These calculated values have been blurred a little, so none is exact.

Method: approximate r²SCAN; property: unrelaxed interfacial separation energy per unit area; structure: In$_{3}$Ru in contact with a-ZrO$_{2}$ (remark: a learned potential made the glass); value: 0.76 J m⁻².
When crystalline Rh3Pt on amorphous HfO2 with 4.5 O/nm² between them (remark: a learned potential made the glass) is treated with approximate r²SCAN, the unrelaxed interfacial separation energy per unit area is 1.65 J m⁻².
Our approximate r²SCAN estimate of the unrelaxed interfacial separation energy per unit area for Mo$_{3}$Ti in contact with a-Al$_{2}$O$_{3}$ (remark: a learned potential made the glass) is about 2.70 J m⁻².
For reference, the approximate r²SCAN unrelaxed interfacial separation energy per unit area for largely disordered BaPt on amorphous ZrO2 with 2 O/nm² between them (remark: a learned potential made the glass) is 2.91 J m⁻².
If approximate r²SCAN is used for largely disordered Au$_{3}$Hf in contact with a-HfSiO$_{4}$, with 4.5 interfacial O atoms per nm² (remark: a learned potential made the glass), the resulting unrelaxed interfacial separation energy per unit area is about 2.17 J m⁻².
We report the approximate r²SCAN unrelaxed interfacial separation energy per unit area for Cu$_{3}$Hf in contact with a-ZrO$_{2}$ (remark: a learned potential made the glass) as 2.6 J m⁻².
Question: For NiRu on amorphous Al2O3 (remark: a learned potential made the glass), what is the unrelaxed interfacial separation energy per unit area in approximate r²SCAN? Answer: 1.40 J m⁻².
Based on approximate r²SCAN+rVV10, the unrelaxed separation energy per unit area for monolayer SnS$_{2}$ supported on Al(111) (remark: the sheet didn't stay whole) is estimated at 6.6 J m⁻².
In the approximate r²SCAN description of Hf$_{3}$Mo in contact with a-ZrO$_{2}$ (remark: a learned potential made the glass), the unrelaxed interfacial separation energy per unit area is 4.1 J m⁻².
We consider Ba$_{3}$Lu in contact with a-Al$_{2}$O$_{3}$ (remark: a learned potential made the glass), for which the approximate r²SCAN unrelaxed interfacial separation energy per unit area is 2.84 J m⁻².
[approximate r²SCAN+rVV10] The unrelaxed separation energy per unit area for monolayer SnS2 on Co(10-10) (remark: the sheet didn't stay whole) is about 5.8 J m⁻².
The approximate r²SCAN+rVV10 value of the unrelaxed separation energy per unit area for monolayer GaSe supported on Ni(111) is 1.29 J m⁻².
